Estimates for ideal, clean interfaces

surrogate r2SCAN+rVV10 gives a B13C2 (01-15) (R-3m)/WC (10-11) (P-6m2) junction an ideal work of separation of 3.9 J/m².